Machine-learning estimates, not calculations

Crystal & Method & Remark & Result \\
\hline
Cu (111) on top of ThRh3 (100) & surrogate r2SCAN+rVV10 & - & ideal work of separation (W_sep) 3.76 J m-2 \\
TiTc (110) on top of ZrSi (001) & surrogate r2SCAN+rVV10 & - & ideal work of separation (W_sep) 3.79 J m-2 \\
TiN (100) on top of ZrSi (010) & surrogate r2SCAN+rVV10 & - & ideal work of separation (W_sep) 1.35 J m-2 \\
NiB (110) on top of V3Ge (110) & surrogate r2SCAN+rVV10 & - & ideal work of separation (W_sep) 5.18 J m-2 \\
Nb6C5 (11-1) on top of BeF2 (10-10) & surrogate r2SCAN+rVV10 & this method failed a lab check: work of separation & ideal work of separation (W_sep) 1.4 J m-2 \\
TiW (100) [bcc (100)] on top of Ni3P (110) & surrogate r2SCAN+rVV10 & - & ideal work of separation (W_sep) 3.93 J m-2 \\
Ti8C5 (01-12) on top of SnO (001) & surrogate r2SCAN+rVV10 & this method failed a lab check: work of separation & ideal work of separation (W_sep) 0.94 J m-2 \\
Fm-3m Li2Te(111) on I4/mcm TlSe(100) & surrogate r2SCAN+rVV10 & - & ideal work of separation (W_sep) 0.3 J m-2 \\
NbIr3 (110) on top of Sr2ZnN2 (001) & surrogate r2SCAN+rVV10 & this method failed a lab check: work of separation & ideal work of separation (W_sep) 2.85 J m-2 \\
YPd3 (110) on top of Co2MnSi (110) & surrogate r2SCAN+rVV10 & - & ideal work of separation (W_sep) 3.76 J m-2 \\
ZrO2 (111) (baddeleyite structure)–La (001) interface & surrogate r2SCAN+rVV10 & this method failed a lab check: a work of adhesion's change between two substrates & separation work 1.42 J m-2 \\
ZrGeO4 (001) on top of ScN (100) & surrogate r2SCAN+rVV10 & - & ideal work of separation (W_sep) 1.44 J m-2 \\
R-3m As(0001) on P6/mmm MgB2(10-11) & surrogate r2SCAN+rVV10 & - & ideal work of separation (W_sep) 0.99 J m-2 \\
monoclinic Al2O3 (100) on top of LiF (100) & surrogate r2SCAN+rVV10 & - & ideal work of separation (W_sep) 1.29 J m-2 \\
RuAl (111) on top of Hf (10-11) & surrogate r2SCAN+rVV10 & - & ideal work of separation (W_sep) 5.42 J m-2 \\
Pd3Te2 (010) on top of MoP (10-11) & surrogate r2SCAN+rVV10 & - & ideal work of separation (W_sep) 2.4 J m-2 \\
V8N (100) on top of NaF (100) & surrogate r2SCAN+rVV10 & this method failed a lab check: work of separation & ideal work of separation (W_sep) 0.55 J m-2 \\
Pt (100) on top of NbRu (101) & surrogate r2SCAN+rVV10 & - & ideal work of separation (W_sep) 5.47 J m-2 \\
Tl (0001) on top of ScAl3 (111) & surrogate r2SCAN+rVV10 & - & ideal work of separation (W_sep) 1.3 J m-2 \\
BiO2 (100) on top of CdCN2 (11-20) & surrogate r2SCAN+rVV10 & - & ideal work of separation (W_sep) 0.54 J m-2 \\
I4/mmm VNi3(101) on P-421c Pd4Se(100) & surrogate r2SCAN+rVV10 & - & ideal work of separation (W_sep) 4.92 J m-2 \\
Im-3m V(100) on I4/m Ti5Te4(110) & surrogate r2SCAN+rVV10 & - & ideal work of separation (W_sep) 2.24 J m-2 \\
LaMg2 (100) on top of ScAuSn (110) & surrogate r2SCAN+rVV10 & this method failed a lab check: work of separation & ideal work of separation (W_sep) 2.18 J m-2 \\
Pnma Ca3AsN(100) on F-43m BAs(110) & surrogate r2SCAN+rVV10 & - & ideal work of separation (W_sep) 0.74 J m-2 \\